Estimates for ideal, clean interfaces

PrCd(111) on top of SrSb$_2$O$_6$(11$\bar{2}$0) by ML-r2SCAN+rVV10 (remark: this method failed a lab check: work of separation) => work of separation 3.45 J/m²
Be(10$\bar{1}$0) on top of ThN(100) by ML-r2SCAN+rVV10 => work of separation 2.94 J/m²
Fm-3m Rh(110) on R-3m AgScO2(0001) by ML-r2SCAN+rVV10 (remark: this method failed a lab check: work of separation) => work of separation 2.32 J/m²
Ti$_3$Se$_4$(10$\bar{1}$0) on top of Cu$_6$Sn$_5$(100) by ML-r2SCAN+rVV10 => work of separation 1.3 J/m²